Estimates, from a fitted model

For each compound: ML-estimated high-frequency dielectric constant; ML-estimated melting point [K]; ML-estimated enthalpy of formation ΔH_f [eV/atom]; ML-estimated band gap energy [eV]; ML-estimated linear thermal expansion coefficient [10⁻⁶ K⁻¹]
RbNaAlCuH$_7$ | 3.30 686 -0.17 3.26 24.8
Te$_2$O | 11.7 819 -0.54 1.26 19.2
Cs$_5$Ti$_2$BrCl$_{12}$ | 3.07 765 -2.09 2.24 34.5
Li(OH$_3$)I | 2.86 504 -1.01 5.09 31.4
BaLa$_3$Yb$_3$Se$_{10}$ | 7.8 1756 -2.14 1.41 13.3
Ca2HoNbO6 (C2/m) | 4.21 2526 -3.44 4.00 9.4
InAs$_{0.27}$P$_{0.73}$ | 9.9 1251 -0.35 1.12 5.1
CF$_3$ (Pnma) | 1.73 156 -1.71 8.84 34.0
Ba2Dy2Ge3O11 | 3.32 1820 -2.89 4.58 8.9
SnAs$_2$S$_6$ | 7.0 734 -0.25 2.08 18.5
LiZnF$_3$ | 2.11 1024 -2.86 7.84 17.8
Na$_7$P$_3$S$_{11}$ | 3.81 883 -1.02 3.47 29.7
Ge$_2$Sb$_2$Te$_4$S (R$\bar{3}$m) | 35.2 787 -0.22 0.64 17.9
TbScSe3 | 8.3 1716 -2.01 1.19 12.8
ZnCu3Ti4O12 | 6.1 1699 -2.40 1.84 9.4
Ca$_{0.09}$Be$_{2.91}$N$_2$ (Ia$\bar{3}$) | 4.31 2000 -1.24 3.84 8.5
GaSb2 | 20.7 763 -0.14 0.42 10.4
Al$_{0.64}$Ga$_{0.23}$I$_{0.0065}$In$_{0.1235}$N | 4.56 2193 -1.21 4.17 4.4
Dy$_2$Ti$_2$S$_{5.25}$Se$_{1.75}$ (Fd$\bar{3}$m) | 10.9 1532 -1.79 0.44 13.6
SbP | 23.7 916 -0.04 0.82 10.1
Al$_3$Zn$_3$MoN$_7$ | 5.3 1848 -0.87 3.02 5.4
SrB(BrO$_3$)$_5$ | 3.22 592 -0.55 4.90 35.0
Sr3Ce2Br12 | 3.26 979 -2.35 3.67 22.8
Br$_6$K$_3$La (Fm$\bar{3}$m) | 2.70 922 -2.13 5.18 31.8
InAs0.8Ge0.2 | 13.3 997 -0.22 0.38 6.5
YbYO$_3$ | 3.72 2654 -3.87 4.48 7.9
Rb$_3$AlP$_2$ | 4.90 1027 -0.64 1.58 27.8
Ba$_2$CaSO$_6$ | 3.42 1868 -2.81 5.21 13.2
Na$_{0.12}$Li$_{1.88}$O | 2.69 1449 -2.03 6.73 23.6
K$_2$ZnSnS$_{0.51}$Se$_{3.49}$ | 4.99 1016 -1.00 2.27 27.5
Bi2Se0.02S2.98 | 13.2 1029 -0.30 1.25 16.0
BeF$_{13}$InSr$_2$Ti | 2.20 899 -3.58 5.62 13.0